Predictions of a model fitted to DFT for possibly hypothetical materials (not calculations).

When monoclinic Sr₅NiTe₆ in C2/m is calculated with ML-r²SCAN (remark: without LO-TO splitting), the top zone-centre optical mode is 152 1/cm.
When monoclinic SrMn₃S₄ in P2₁ is calculated with ML-r²SCAN (remark: without LO-TO splitting), the top zone-centre optical mode is 342 1/cm.
We ran ML-r²SCAN on triclinic Mg₈SnGe₇As₁₂P₄ in P1 (remark: without LO-TO splitting) and found that its top zone-centre optical mode is 359 1/cm.
We ran ML-r2SCANh on monoclinic La₂SiO₅ in C2/c (remark: without LO-TO splitting) and found that its top zone-centre optical mode is 968 1/cm.